## B2Ru5SiZr2 (P4/mbm)
ML-r2SCAN results
reflectance at a wavelength of 550 nm: 49.2 %

## Ba3Pd2 (R-3)
ML-r2SCAN results
reflectance at a wavelength of 550 nm: 41.0 %

## CrOsB (C2/m)
ML-r2SCAN results
reflectance at a wavelength of 550 nm: 55.8 %

## Ba3CaZn8 (R3m)
ML-r2SCAN results
reflectance at a wavelength of 550 nm: 64.4 %

## YbRhIn2 (Cmcm)
ML-r2SCAN results
reflectance at a wavelength of 550 nm: 49.0 %

## Al4SnTb (C2/m)
ML-r2SCAN results
reflectance at a wavelength of 550 nm: 70.2 %

## CaGa4Zn (Cmcm)
ML-r2SCAN results
reflectance at a wavelength of 550 nm: 73.4 %

## Au2Ba4GaN2Rh (Pm)
ML-r²SCAN+rVV10 results
reflectance at a wavelength of 550 nm: 35.0 %

## AsO4Se3Y8 (Pm)
ML-r²SCAN+rVV10 results
reflectance at a wavelength of 550 nm: 33.9 %

## Ca2MnO6Y (P2_1/c)
ML-r2SCAN results
reflectance at a wavelength of 550 nm: 13.2 %

## Hf3Rh5Ti3 (Immm)
ML-r2SCAN results
reflectance at a wavelength of 550 nm: 49.0 %

## Al4PtSrY2 (P321)
ML-r2SCAN results
reflectance at a wavelength of 550 nm: 53.3 %

## B5Ni5Rh5S (P4_2/m)
ML-r2SCAN results
reflectance at a wavelength of 550 nm: 51.7 %

## Bi2In2Mg5Sn4Y2 (F-43m)
ML-r2SCAN results
reflectance at a wavelength of 550 nm: 58.9 %

## Cu4Sc5Ti14Zr3 (R3)
ML-r2SCAN results
reflectance at a wavelength of 550 nm: 57.6 %

## FePdY2 (Fm-3m)
ML-r2SCAN results
reflectance at a wavelength of 550 nm: 51.2 %

## AuRh2Zr3 (Immm)
ML-r2SCAN results
reflectance at a wavelength of 550 nm: 49.8 %

## Ba2Ga6InNiY4 (Cmmm)
ML-r2SCAN results
reflectance at a wavelength of 550 nm: 51.6 %

## Cu5Ga4Sr2 (Fmmm)
ML-r2SCAN results
reflectance at a wavelength of 550 nm: 58.3 %

## AgInLaN (P4/nmm)
ML-r2SCAN results
reflectance at a wavelength of 550 nm: 41.3 %

## Au6InNi5 (Immm)
ML-r2SCAN results
reflectance at a wavelength of 550 nm: 56.2 %

## Ga4HfRh5 (P4/mmm)
ML-r2SCAN results
reflectance at a wavelength of 550 nm: 48.0 %

## InPt2SnSr (P2_1/m)
ML-r2SCAN results
reflectance at a wavelength of 550 nm: 63.0 %

## Nb3VB8 (P6/mmm)
ML-r2SCAN results
reflectance at a wavelength of 550 nm: 64.5 %